Machine-learning estimates, not calculations

formula & functional & remark & work of separation [J/m²] \\
\hline
ZnGa$_2$O$_4$(001)/Ag(111) interface & surrogate r²SCAN+rVV10 & this method failed a lab check: a work of adhesion's change between two substrates & 1.07 \\
cubic SrHg(100)/tetragonal CoGa$_3$(100) & surrogate r²SCAN+rVV10 & - & 2.05 \\
trigonal Ti$_2$O(0001)/hexagonal Pt$_2$B(0001) & surrogate r²SCAN+rVV10 & - & 6.01 \\
orthorhombic Fe$_3$C(010)/TiO$_2$(100) [P4$_2$/mnm] & surrogate r²SCAN+rVV10 & this method failed a lab check: work of separation & 2.19 \\
tetragonal BaTiO$_3$(100)/trigonal BaMg$_2$Bi$_2$(0001) & surrogate r²SCAN+rVV10 & - & 1.33 \\
hexagonal NbAu$_2$(10$\bar{1}$0)/cubic Ba$_3$SnO(100) & surrogate r²SCAN+rVV10 & - & 2.02 \\
cubic VN(100)/tetragonal NdOBr(001) & surrogate r²SCAN+rVV10 & this method failed a lab check: work of separation & 0.4 \\
tetragonal CuInSe$_2$(101)/cubic CsH(110) & surrogate r²SCAN+rVV10 & - & 0.79 \\
orthorhombic PtSi(100)/orthorhombic PtGe(001) & surrogate r²SCAN+rVV10 & - & 3.24 \\
rhombohedral RbLaSe$_2$(10$\bar{1}$4)/orthorhombic SrSi$_6$N$_8$(100) & surrogate r²SCAN+rVV10 & - & 1.66 \\
hexagonal Lu(10$\bar{1}$0)/hexagonal CdSe(10$\bar{1}$0) & surrogate r²SCAN+rVV10 & this method failed a lab check: work of separation & 2.15 \\
cubic VIr$_3$(111)/hexagonal GaN(10$\bar{1}$0) & surrogate r²SCAN+rVV10 & this method failed a lab check: work of separation & 2.67 \\
NaTaO$_3$(001)/CoAl(110) interface & surrogate r²SCAN+rVV10 & this method failed a lab check: a work of adhesion's change between two substrates & 1.03 \\
cubic Co(111)/orthorhombic K$_2$SO$_4$(001) & surrogate r²SCAN+rVV10 & this method failed a lab check: work of separation & 0.3 \\
P-62m Pd2Si(10-10) on F-43m BAs(110) & surrogate r²SCAN+rVV10 & this method failed a lab check: work of separation & 1.98 \\
orthorhombic Ca$_3$Ti$_2$O$_7$(100)/cubic MgSc$_2$S$_4$(100) & surrogate r²SCAN+rVV10 & - & 0.89 \\